Estimated by a model fitted to DFT

We ran ML-HSE06 on Ge on Zn's site next to a vacancy of Zn in zinc-blende ZnS and found that its binding energy (positive if they attract) (Ge_Zn(+2) + v_Zn(-2) → Ge_Zn–v_Zn(0)) is 1.94 eV.